Rough figures, taken from calculations and perturbed at random

wurtzite GaN (P63mc), arsenic substitutional on nitrogen next to a cadmium substitutional on gallium / approximate HSE06 hybrid DFT (remark: As_N–Cd_Ga can rearrange into a lower defect) / binding energy (positive if they attract) (Fermi level at the conduction band's bottom): -0.05 eV
o-HfO2 (Pca21), silicon substitutional on hafnium next to an yttrium substitutional on hafnium / approximate HSE06 hybrid DFT / binding energy (positive if they attract) (Si_Hf(0) + Y_Hf(-1) → Si_Hf–Y_Hf(-1)): 0.1 eV